Rough figures, taken from calculations and perturbed at random.

Q: What is the approximate r2SCAN+rVV10 work of separation for the TaSb2 (10-1) [C2/m]/BeS (110) [F-43m] interface (remark: this method failed a lab check: work of separation)? A: about 0.35 J m-2.
In approximate r2SCAN+rVV10, the work of separation associated with the MgCu2 (111) [Fd-3m]/Ni3Sn4 (001) [C2/m] interface is about 2.0 J m-2.
For a Ta (110) coating on Ta2O5 (100) (remark: this method failed a lab check: a work of adhesion's change between two substrates), approximate r2SCAN+rVV10 gives the work of separation as about 2.71 J m-2.
Within approximate r2SCAN+rVV10, the work of separation for the PtO2 (010) [Pnnm]/Cs2GeF6 (110) [Fm-3m] interface comes to about 0.4 J m-2.
Applied to the ZrO2 (110) [Fm-3m]/Bi12SiO20 (110) [I23] interface, approximate r2SCAN+rVV10 gives the work of separation as 2.01 J m-2.
The approximate r2SCAN+rVV10 value of the work of separation for the Cu2SiS3 (010) [Cc]/SrZrN2 (10-14) [R-3m] interface is about 1.10 J m-2.
If approximate r2SCAN+rVV10 is used for Fd-3m ZrW2(111) on Pm-3m Fe4N(111), the resulting work of separation is about 5.3 J m-2.
The approximate r2SCAN+rVV10 data give the work of separation for the GaAs (100) [F-43m]/LiOH (001) [P4/nmm] interface as about 1.09 J m-2.
For reference, the approximate r2SCAN+rVV10 work of separation for the PbF2 (111) [Fm-3m]/WSe2 (0001) [P63/mmc] interface is about 0.38 J m-2.
Approximate r2SCAN+rVV10 predicts the work of separation for Fm-3m Yb(111) on Fm-3m CaF2(111) (remark: this method failed a lab check: work of separation) to be about 1.39 J m-2.
The entry for the Gd2O3 (110) [Ia-3]/MgF2 (100) [P42/mnm] interface records the approximate r2SCAN+rVV10 work of separation as about 0.89 J m-2.
The entry for the V5Si3 (110) [I4/mcm]/Ni3N (0001) [P6322] interface records the approximate r2SCAN+rVV10 work of separation as about 5.02 J m-2.
Result for the Co (100) [Fm-3m]/TaC (100) [Fm-3m] interface, approximate r2SCAN+rVV10 level, work of separation: 3.0 J m-2.
For the Cu3Al (001) [Pmmn]/PtSe2 (0001) [P-3m1] interface, the work of separation expected from approximate r2SCAN+rVV10 is about 1.17 J m-2.
For reference, the approximate r2SCAN+rVV10 work of separation for Fm-3m HfN(100) on Pm-3m ScAl3(100) is 2.20 J m-2.
